Estimated by a model fitted to DFT

{"compound": "Fe3Al(100) [Fm-3m]/NbIr3(110) [Pm-3m] interface", "method": "ML-estimated r²SCAN+rVV10", "work of interfacial separation [J m-2]": 5.7}
{"compound": "Nb3Pt(100) [Pm-3n]/HfO2(010) [Pbca] interface", "method": "ML-estimated r²SCAN+rVV10", "remark": "this method failed a lab check: work of separation", "work of interfacial separation [J m-2]": 2.8}
{"compound": "IrO2(110) [P4_2/mnm]/YMg(110) [Pm-3m] interface", "method": "ML-estimated r²SCAN+rVV10", "work of interfacial separation [J m-2]": 5.3}
{"compound": "MgSc2S4(110) [Fd-3m]/CaF2(110) [Fm-3m] interface", "method": "ML-estimated r²SCAN+rVV10", "work of interfacial separation [J m-2]": 0.5}
{"compound": "C(0001) [P6_3/mmc]/Mg4Nb2O9(0001) [P-3c1] interface", "method": "ML-estimated r²SCAN+rVV10", "remark": "this method failed a lab check: work of separation", "work of interfacial separation [J m-2]": 0.2}
{"compound": "C(0001) [P6_3/mmc]/Cu6Sn5(001) [C2/c] interface", "method": "ML-estimated r²SCAN+rVV10", "work of interfacial separation [J m-2]": 0.4}
{"compound": "Y2C3(110) [I-43d]/MgGeAs2(110) [I-42d] interface", "method": "ML-estimated r²SCAN+rVV10", "remark": "this method failed a lab check: work of separation", "work of interfacial separation [J m-2]": 2}
{"compound": "Ta3Al2C(110) [P4_132]/Rb2O(110) [Fm-3m] interface", "method": "ML-estimated r²SCAN+rVV10", "remark": "this method failed a lab check: work of separation", "work of interfacial separation [J m-2]": 2}
{"compound": "Tm2O2S(0001) [P-3m1]/CsS(101) [Immm] interface", "method": "ML-estimated r²SCAN+rVV10", "work of interfacial separation [J m-2]": 0.3}
{"compound": "Ir(110) [Fm-3m]/TbMg(100) [Pm-3m] interface", "method": "ML-estimated r²SCAN+rVV10", "work of interfacial separation [J m-2]": 5}
{"compound": "Im-3m Li(111) on Im-3m W(111)", "method": "ML-estimated r²SCAN+rVV10", "work of interfacial separation [J m-2]": 2.6}
{"compound": "Ga2AsP(100) [P-4m2] [zincblende (110)]/Mg2Si(110) [Fm-3m] interface", "method": "ML-estimated r²SCAN+rVV10", "work of interfacial separation [J m-2]": 1.2}
{"compound": "LaRu2(110) [Fd-3m]/Co2AlSi2(11-20) [P-3m1] interface", "method": "ML-estimated r²SCAN+rVV10", "work of interfacial separation [J m-2]": 3.6}
{"compound": "Li(110) on RuB2(110) (ruthenium diboride type)", "method": "ML-estimated r²SCAN+rVV10", "remark": "this method has passed no lab check, and failed one on pairs that react", "work of separation (WoS) [J m-2]": 2.7}
{"compound": "P-3m1 BaMg2P2(10-11) on Fm-3m KCl(100)", "method": "ML-estimated r²SCAN+rVV10", "work of interfacial separation [J m-2]": 0.5}
{"compound": "HoTl(110) [Pm-3m]/RbDyO2(10-14) [R-3m] interface", "method": "ML-estimated r²SCAN+rVV10", "remark": "this method failed a lab check: work of separation", "work of interfacial separation [J m-2]": 1.2}
{"compound": "NiB(010) [Cmcm]/Sc2C(10-10) [P-3m1] interface", "method": "ML-estimated r²SCAN+rVV10", "work of interfacial separation [J m-2]": 2.3}
{"compound": "C(111) [Fd-3m]/Mg2Si(111) [Fm-3m] interface", "method": "ML-estimated r²SCAN+rVV10", "work of interfacial separation [J m-2]": 3.3}
{"compound": "Mo(110) on Al-ended Ti2AlC(0001) (211 MAX structure)", "method": "ML-estimated r²SCAN+rVV10", "remark": "this method has passed no lab check, and failed one on pairs that react", "work of separation (WoS) [J m-2]": 4.5}
{"compound": "SrMg(110) [Pm-3m]/Na2Se(110) [Fm-3m] interface", "method": "ML-estimated r²SCAN+rVV10", "remark": "this method failed a lab check: work of separation", "work of interfacial separation [J m-2]": 0.6}
{"compound": "Ta3Al2C(110) [P4_132]/TiSe(10-10) [P6_3/mmc] interface", "method": "ML-estimated r²SCAN+rVV10", "work of interfacial separation [J m-2]": 2.6}
{"compound": "I41/amd LuVO4(100) on P42/nmc ZrO2(101)", "method": "ML-estimated r²SCAN+rVV10", "work of interfacial separation [J m-2]": 1.4}
{"compound": "HfB2(11-20) [P6/mmm]/SiO2(110) [I-42d] interface", "method": "ML-estimated r²SCAN+rVV10", "remark": "this method failed a lab check: work of separation", "work of interfacial separation [J m-2]": 2.5}
{"compound": "Nb3Pt(100) [Pm-3n]/BaMg2P2(0001) [P-3m1] interface", "method": "ML-estimated r²SCAN+rVV10", "remark": "this method failed a lab check: work of separation", "work of interfacial separation [J m-2]": 2.3}